Output of a DFT surrogate for real and hypothetical materials (not first-principles results)

| Formula | Functional | GB segregation free energy [eV] |
|---|---|---|
| Co(Ru) alloy at 600 K | ML-r²SCAN | -0.23 |
| B in Al at 400 K | ML-r²SCAN | -0.88 |
| Pt(Bi) alloy at 700 K | ML-r²SCAN | -0.69 |
| Ir(Te) alloy at 600 K | ML-r²SCAN | -1.33 |
| Ti(In) alloy at 450 K | ML-r²SCAN | -0.24 |
| Tl in Mo at 600 K | ML-r²SCAN | -1.36 |
| Pd(B) alloy at 900 K | ML-r²SCAN | -0.29 |
| Cl-doped hcp-Co at 550 K | ML-r²SCAN | -1.12 |